Surrogate-model predictions

garnet Y<sub>3</sub>Al<sub>5</sub>O<sub>12</sub> in Ia-3d, #230, Ge diffusing interstitially, q=-2 by ML-r²SCAN -> migration barrier 1.09 eV
wurtzite BeO in P6<sub>3</sub>mc, #186, vacancy-assisted diffusion of substitutional S on O sites, q=0 by ML-predicted r²SCAN -> migration barrier 5.14 eV
monoclinic ZrO2 in P21/c, Ba on Zr's site next to interstitial C by ML-HSE -> binding energy (positive if they attract) (Ba_Zr(0) + C_i(+4) → Ba_Zr–C_i(+4)) 0.56 eV
WS2 in P63/mmc, Nb migration by the interstitial mechanism, bulk 2H, charge 0 by estimated r²SCAN -> migration barrier 1.55 eV
4H-SiC, N-P pair (N<sub>Si</sub>–P<sub>Si</sub>) by ML-predicted HSE (remark: shallow levels aren't counted) -> transition level above valence band (+1/0) 1.89 eV
zircon-type HfSiO<sub>4</sub>, Mg-W pair (Mg<sub>Hf</sub>–W<sub>Hf</sub>) by ML-HSE -> binding energy (positive if they attract) (Mg_Hf(-2) + W_Hf(-3) → Mg_Hf–W_Hf(-5)) -1.8 eV
In1 P1, Cd-Ga pair (Cd<sub>In</sub>–Ga<sub>P</sub>) by ML-HSE (remark: shallow levels aren't counted) -> transition level above valence band (-1/-2) 1.26 eV
α-Al2O3 in R-3c, As on O's site next to interstitial Li by ML-estimated HSE -> binding energy (positive if they attract) (As_O(-1) + Li_i(-1) → As_O–Li_i(-2)) 0.6 eV
α-quartz SiO<sub>2</sub>, Cu-Be pair (Cu<sub>Si</sub>–Be<sub>i</sub>) by ML-predicted HSE (remark: shallow levels aren't counted) -> transition level above valence band (+1/0) 2.91 eV
diamond-cubic Ge in Fd-3m, Sb on Ge's site next to interstitial Cl by surrogate HSE -> binding energy (positive if they attract) (Sb_Ge(+1) + Cl_i(+1) → Sb_Ge–Cl_i(+2)) -0.3 eV
Si, Au-Sn pair (Au<sub>Si</sub>–Sn<sub>Si</sub>) by ML-predicted HSE (remark: shallow levels aren't counted) -> transition level above valence band (0/-1) 0.67 eV
As1 Ga1, In-Ni pair (In<sub>Ga</sub>–Ni<sub>i</sub>) by surrogate HSE -> binding energy (positive if they attract) (Fermi level at the valence band's top) 0 eV
Ga1 N1, F-Hf pair (F<sub>N</sub>–Hf<sub>Ga</sub>) by ML-predicted HSE -> binding energy (positive if they attract) (F_N(+2) + Hf_Ga(+1) → F_N–Hf_Ga(+3)) -1.07 eV
Pt, He diffusing interstitially by ML-predicted r²SCAN -> migration barrier 0.64 eV
A-La<sub>2</sub>O<sub>3</sub>, P-vacancy pair (P<sub>O</sub>–V<sub>O</sub>) by surrogate HSE (remark: shallow levels aren't counted) -> transition level above valence band (-1/-3) 5.06 eV
Se1 Zn1, vacancy-assisted diffusion of substitutional Ti on Zn sites, q=-1 by ML-predicted r²SCAN -> migration barrier 1.54 eV
cubic BAs, Be-Fe pair (Be<sub>B</sub>–Fe<sub>B</sub>) by ML-predicted HSE (remark: shallow levels aren't counted) -> transition level above valence band (0/-2) 1.15 eV
monoclinic Hf1 O4 Zr1 in Pc, #7, Sc-Na pair (Sc<sub>Hf</sub>–Na<sub>i</sub>), ordered alloy by ML-estimated HSE -> binding energy (positive if they attract) (between neutral defects) 5.06 eV
CuAu-type InGaAs<sub>2</sub>, F-Si pair (F<sub>As</sub>–Si<sub>Ga</sub>), ordered alloy by ML-HSE (remark: shallow levels aren't counted) -> transition level above valence band (+3/+1) 0.08 eV
h-BN, B-Ni pair (B<sub>N</sub>–Ni<sub>i</sub>) by surrogate HSE -> binding energy (positive if they attract) (B_N(+1) + Ni_i(+1) → B_N–Ni_i(+2)) 1.72 eV
beta-Si<sub>3</sub>N<sub>4</sub>, Sn-vacancy pair (Sn<sub>Si</sub>–V<sub>N</sub>) by estimated HSE -> binding energy (positive if they attract) (Sn_Si(0) + v_N(+3) → Sn_Si–v_N(+3)) 0.86 eV
anatase (TiO<sub>2</sub>), Br-Li pair (Br<sub>O</sub>–Li<sub>Ti</sub>) by ML-HSE (remark: shallow levels aren't counted) -> transition level below conduction band (0/-2) 1.97 eV
CaF2 in Fm-3m, Ga on Ca's site next to P on Ca's site by estimated HSE (remark: shallow levels aren't counted) -> transition level above valence band (+4/+2) 2.98 eV
monoclinic Ga<sub>2</sub>O<sub>3</sub>, B-Li pair (B<sub>Ga</sub>–Li<sub>i</sub>) by estimated HSE (remark: shallow levels aren't counted) -> transition level above valence band (+2/+1) 0.24 eV
zinc-blende SiGe, Ru-Sb pair (Ru<sub>Si</sub>–Sb<sub>Ge</sub>), ordered alloy by surrogate HSE -> binding energy (positive if they attract) (Fermi level at the valence band's top) -0.25 eV
ZrN in Fm-3m, Ge migration by the vacancy mechanism, rock-salt, on N's site, paired with a vacancy of N by ML-estimated r²SCAN -> migration barrier 3.84 eV
O1 Zn1, Ca-Nb pair (Ca<sub>Zn</sub>–Nb<sub>Zn</sub>) by ML-predicted HSE (remark: shallow levels aren't counted) -> transition level below conduction band (+2/+1) 0.49 eV
cubic C in Fd-3m, #227, O-Sb pair (O<sub>C</sub>–Sb<sub>C</sub>) by surrogate HSE (remark: shallow levels aren't counted) -> transition level above valence band (+2/+1) 0.22 eV
tetragonal GeO<sub>2</sub>, La-Si pair (La<sub>Ge</sub>–Si<sub>Ge</sub>) by estimated HSE (remark: shallow levels aren't counted) -> transition level above valence band (0/-1) 1.03 eV
Al1 N1, As-N pair (As<sub>Al</sub>–N<sub>i</sub>) by ML-predicted HSE -> binding energy (positive if they attract) (between neutral defects) 2.24 eV
bulk 2H-WSe<sub>2</sub> in P6<sub>3</sub>/mmc, #194, Hf diffusing interstitially, q=+4 by ML-estimated r²SCAN -> migration barrier 1.56 eV
orthorhombic Hf1 O2 in Pca2<sub>1</sub>, #29, Mg-Be pair (Mg<sub>Hf</sub>–Be<sub>i</sub>) by ML-estimated HSE -> binding energy (positive if they attract) (Mg_Hf(-2) + Be_i(0) → Mg_Hf–Be_i(-2)) 0.38 eV